Machine-learning estimates, not calculations

Crystal  System  Method  Remark  Result
β-Ga2O3  lanthanum atom occupying a gallium site paired with a carbon interstitial  estimated HSE06  shallow levels aren't counted  +1/0 level, VBM-referenced 3.19 eV
polar orthorhombic HfO2  W on the Hf sublattice immediately neighbouring a single O interstitial  estimated HSE06  shallow levels aren't counted  -3/-5 thermodynamic level (from VBM) 5.3 eV
monoclinic ZrO2  complex of In at a site normally held by Zr and substitutional Si on the Zr site at nearest-neighbour separation  ML-estimated HSE06  shallow levels aren't counted  location of ε(-2/-3) above the valence band edge 5.05 eV
4H-SiC  nearest-neighbor pair of an extra, interstitial Cl atom and a missing C atom  estimated HSE06  shallow levels aren't counted  +1/0 ionization level above the VBM 1.9 eV